Surrogate-model predictions

ML-predicted r2SCAN+rVV10 run on P-3m1 Ti2O(10-10) on I41/amd Sn(101) finished: work of separation = 3.23 J/m2
ML-predicted r2SCAN+rVV10 run on ferroelectric orthorhombic HfO2(100) grown on TbN(100) finished: work of separation = 1.93 J/m2
ML-predicted r2SCAN+rVV10 run on BaSe3(100) grown on RbLaSe2(11-20) finished: work of separation = 0.48 J/m2
ML-predicted r2SCAN+rVV10 run on Fm-3m Pt(110) on P-6m2 WN(0001) finished: work of separation = 5.96 J/m2